# Surrogate-model predictions for materials that may not exist

When N34H22S4 (C2/m) is calculated with ML-r²SCAN+rVV10, the hole mass is 10.0 m_0.
When Cs2BiInBr6 (P21/c) is calculated with ML-r²SCAN+rVV10, the hole mass is 0.222 m_0.